Approximate values: calculated results with some random noise added.

System: B on C's site next to Mg on Si's site in 4H-SiC (P63mc) (remark: B_C–Mg_Si can rearrange into a lower defect); functional: approximate DFT-HSE06; (2-/3-) thermodynamic transition level below the conduction band edge: -0.2 eV.
[approximate r²SCAN+rVV10 with HSE06 band edges] The conduction band offset ΔE$_{c}$ (positive if lower in PbI$_{2}$) for a WSTe/PbI$_{2}$ heterobilayer is about 1.6 eV.
Approximate r²SCAN+rVV10 predicts the work of separation W$_{sep}$ for Bi$_{2}$GeTe$_{4}$(0001) on a MgF$_{2}$(110) substrate to be 0.3 J/m².
The entry for P_Si in the film at the a-Ti$_{0.50}$Si$_{0.50}$/Si interface (wide sample 4, site 8, coordination: 4 Ti, 5 Si) records the approximate HSE06+SOC electron SBH shift as 0.02 eV.
This section concerns a WSeTe/phosphorene heterobilayer (remark: this method failed a lab check: barrier for holes), whose valence band offset ΔE$_{v}$ (positive if lower in WSeTe) in approximate r²SCAN+rVV10 with HSE06 band edges is about -0.22 eV.
Evaluating the E$_{m}$ along [1 0 0] for Mo$_\text{i}$ diffusion in orthorhombic HfO$_{2}$ (Pca2$_{1}$, polar orthorhombic, q = +2) (remark: If the spin changes on the way, to 2 unpaired electrons, the barrier in r2SCAN could be as low as 2.79 eV; If the spin changes on the way, to 2 unpaired electrons, the barrier in HSE06 could be as low as 2.98 eV) with approximate DFT-HSE06 gives 2.92 eV.
Approximate r²SCAN+rVV10 with HSE06 band edges puts the φ$_{Bp}$ for ScPt$_{3}$(100) on La$_{2}$O$_{2}$Te(102) (remark: this method failed a lab check: a barrier's change between two metals on one substrate) at 0.7 eV.
Approximate HSE06+SOC puts the conduction band offset ΔE$_{c}$ (positive if lower in MgTe) for the junction between MgTe and CdTe$_{0.875}$Se$_{0.125}$, strained to MgTe (001) at about -1.3 eV.
The approximate DFT-HSE06 (-/2-) thermodynamic transition level above the valence band edge for a C–Zn defect pair (C$_\text{As}$–Zn$_\text{Ga}$) in CuAu-I ordered In$_{0.5}$Ga$_{0.5}$As (modeled as an ordered alloy) (remark: at or just beyond a band edge in HSE06) is 0.35 eV.
Approximate DFT-HSE06 puts the (0/-) thermodynamic transition level below the conduction band edge for an Y–N defect pair (Y$_\text{Al}$–N$_\text{i}$) in w-AlN at 3.00 eV.
The predicted electron SBH shift for In in a void of the film (site 1, with 1 Ti, 4 Ge and 2 Si as neighbours) at a contact of amorphous Ti0.50(Si,Ge)0.50 on Si0.5Ge0.5, sample 11, using approximate r²SCAN (VASP, relaxed), is -0.2 eV.
Modelling the In-on-Si defect in atomic layer 3 (site 1, next to 4 Si atoms) of the Si/amorphous Ti$_{0.33}$Si$_{0.67}$ junction, sample 4 with approximate r²SCAN (VASP, relaxed), one finds that the electron SBH shift is 0.51 eV.
Going by approximate r²SCAN+rVV10 with HSE06 band edges, the conduction band offset ΔE$_{c}$ (positive if lower in KNdTe$_{2}$) for Pm-3m Rb3AuO(110) on R-3m KNdTe2(10-14) (remark: 4f levels left out) should be about -0.2 eV.
Question: For a HfC/GaSb(110) stack (remark: this method failed a lab check: a barrier's change between two contacts on one III–V crystal; this method failed a lab check: a barrier's change between two nitrides or other such compounds on Si or Ge), what is the φ$_{Bp}$ in approximate r²SCAN with HSE06 band edges? Answer: -0.3 eV.
The conduction band offset ΔE$_{c}$ (positive if lower in PtTeSe) obtained with approximate r²SCAN+rVV10 with HSE06 band edges for a CdPSe$_{3}$/PtTeSe heterobilayer is about 0.6 eV.
Next is the Sb-for-Ge substitution at plane 4, site 3 (1 Ge + 3 Si coordination) in a-Ti$_{0.50}$(Si,Ge)0.50-on-Si$_{0.5}$Ge$_{0.5}$ contact sample 2, where approximate r²SCAN (Ansatz, unrelaxed) puts the electron SBH shift at -0.27 eV.
The approximate r²SCAN+rVV10 with HSE06 band edges functional places the conduction band offset ΔE$_{c}$ (positive if lower in PdS$_{2}$) for a LaOCl/PdS$_{2}$ heterobilayer at about 1.26 eV.
